Estimates for ideal, clean interfaces

formula	functional	remark	work of separation W_sep [J m⁻²]
Sr(10-11) [P63/mmc]/WP2(111) [Cmc21]	ML-estimated r²SCAN+rVV10	-	2.4
CuPd(110) on top of Hf-terminated SrHfO3(010)	ML-estimated r²SCAN+rVV10	this method failed a lab check: a work of adhesion's change between two substrates	1.4
CuTe(001) [Pmmn]/PtGe(101) [Pnma]	ML-estimated r²SCAN+rVV10	-	0.7
W(100) [Im-3m]/Sb(0001) [R-3m]	ML-estimated r²SCAN+rVV10	-	2.8
HfW2(111) [Fd-3m]/B6O(0001) [R-3m]	ML-estimated r²SCAN+rVV10	this method failed a lab check: work of separation	5.6
Ti2AlN(0001) [P63/mmc]/Na3P(10-10) [P63/mmc]	ML-estimated r²SCAN+rVV10	this method failed a lab check: work of separation	1.5
Mo5Ge3(110) [I4/mcm]/BN(110) [F-43m]	ML-estimated r²SCAN+rVV10	this method failed a lab check: work of separation	1.8
Ir3Ge7(100) [Im-3m]/YSi2(10-10) [P6/mmm]	ML-estimated r²SCAN+rVV10	-	1.9
Mg3Nb6O11(0001) [P-3m1]/Cu2O(111) [Pn-3m]	ML-estimated r²SCAN+rVV10	-	1.6
ScSb(100) [Fm-3m]/CsAu(110) [Pm-3m]	ML-estimated r²SCAN+rVV10	this method failed a lab check: work of separation	0.6
Ag2SiO3(010) [P212121]/Al2O3(01-12) [R-3c]	ML-estimated r²SCAN+rVV10	-	1.2
P4/mbm Nb3Si2(111) on P-3m1 HfS2(0001)	ML-estimated r²SCAN+rVV10	this method failed a lab check: work of separation	1.2
W(110) [Im-3m]/AlInN2(010) [Pmc21] [wurtzite (10-10)]	ML-estimated r²SCAN+rVV10	this method failed a lab check: work of separation	2.9
Fm-3m Ag(110) on Fm-3m GeTe(110)	ML-estimated r²SCAN+rVV10	this method failed a lab check: work of separation	1.2
F-43m SiGe(110) on R-3m Sr2NBr(10-14)	ML-estimated r²SCAN+rVV10	-	1
Al3Sc(111) on top of LaScO3(001)	ML-estimated r²SCAN+rVV10	this method failed a lab check: a work of adhesion's change between two substrates	1.4
TaS2(0001) [P63/mmc]/Pt2Te3(0001) [R-3m]	ML-estimated r²SCAN+rVV10	-	0.4
P42/mnm CoGa3(111) on P63/m AcCl3(10-10)	ML-estimated r²SCAN+rVV10	this method failed a lab check: work of separation	0.4
Ru(0001) on top of Ta2O5(110)	ML-estimated r²SCAN+rVV10	this method failed a lab check: a work of adhesion's change between two substrates	1.5
Cr2AlC(0001) [P63/mmc]/YPt3(100) [Pm-3m]	ML-estimated r²SCAN+rVV10	-	5.4
BaZrO3(100) [Pm-3m]/Ag2BaGeS4(001) [I-42m]	ML-estimated r²SCAN+rVV10	-	0.6
Fm-3m Cs2TeCl6(100) on F-43m BN(100)	ML-estimated r²SCAN+rVV10	-	0.3
Ge4As2Te7(0001) [R-3m]/Sb2Te3(0001) [R-3m]	ML-estimated r²SCAN+rVV10	-	0.3
Th(111) [Fm-3m]/LaB6(111) [Pm-3m]	ML-estimated r²SCAN+rVV10	-	2.4